Values estimated by a neural network (not simulated directly).

Crystal & Space group & System & Functional & Remark & Result \\
\hline
TiTc(100) (Pm$\bar{3}$m) deposited on Cu$_{2}$GeSe$_{3}$(010) (Cc) & - & - & ML-r2SCAN+rVV10 & this method failed a lab check & work of separation per unit area 3.46 J/m² \\
yttrium magnesium phosphorus oxide glass (Mg/(Y+Mg+P) = 0.16, P/(Y+Mg+P) = 0.12) & - & - & ML-r2SCAN+rVV10 & a learned potential made the glass & Young's modulus 107 GPa \\
Ba$_{7}$Nb$_{4}$Fe$_{6}$P$_{2}$O$_{31}$ & P$\bar{1}$ & interstitial H (H$_\text{i}$), at the allowed chemical potentials that minimize its formation energy & ML-r2SCAN with HSE06 band edges & further charges may be stable & energy of defect formation with the Fermi level at the gap centre -0.02 eV \\
S-Te-Ga-Si glass (26 at.% Te, 9 at.% Ga and 7 at.% Si, balance S) & - & - & ML-r2SCAN+D3 & a learned potential made the glass & estimated bandgap energy with band tails omitted 1.24 eV \\
monolayer α-In2Se3 (octahedral In down) on CoSi2(111) & - & - & ML-r2SCAN+rVV10 with HSE06 band edges & this method failed a lab check & Schottky barrier Φ$_{n}$ -0.38 eV \\
Sr$_{5}$Ta$_{4}$O$_{15}$ & P$\bar{3}$m1 & neutral vacant Sr site (Va$_\text{Sr}$), Sr-rich limit & ML-r2SCAN meta-GGA & - & formation enthalpy 9.29 eV \\
YScNi$_{2}$Ga$_{2}$ & I$\bar{4}$m2 & - & ML-r2SCAN meta-GGA & - & shear modulus μ 32.5 GPa \\
Ca$_{3}$Zn$_{2}$V$_{3}$O$_{12}$ & I4$_{1}$/acd & - & ML-HSE06 hybrid DFT & - & estimated electronic band gap 2.13 eV \\